Approximate values from a learned model (not simulated directly)

ML-r²SCAN with hybrid band edges predicts that amorphous Ca0.7Si0.3O1.3 on GaN (remark: a learned potential made the glass; this method failed a lab check) has an electron barrier of 2.1 eV.

ML-HSE06 with spin–orbit coupling predicts that In0.625Ga0.375P/Si0.96875Sn0.03125 on GaAs(001) (remark: this method failed a lab check) has an electron barrier from the first layer into the second of -0.6 eV.

ML-DFT-HSE06 gives BeZnSe2 in Pca2_1 a formation energy of -0.9 eV/atom.

ML-DFT-r2SCAN gives the (100) MoScBaRbO6 surface in F-43m an ionization potential of 4.3 eV.

ML-DFT-r2SCAN gives the (10-11) Ni4Ti3Mg surface in R-3m a surface energy of 2.0 J/m2.

ML-DFT-r2SCAN predicts that glassy HfO2-Ta2O5-Nb2O5-Al2O3 (20.5 mol% Ta2O5, 8.9 mol% Nb2O5 and 7.5 mol% Al2O3, balance HfO2) (remark: a learned potential made the glass) has a static dielectric constant of 18.

ML-r²SCAN with HSE06's shift predicts that amorphous Si70Al22B8 oxide (remark: a learned potential made the glass; this method failed a lab check) has a predicted Tauc gap of 7.0 eV.

ML-r²SCAN+U gives Li2Fe2O7In2 in P321 a formation energy of -1.9 eV/atom.